## intermetallic Mg4Co3Zn (space group No. 123)
ML-DFT-r2SCAN results
interband ε2 (2 eV): 19.8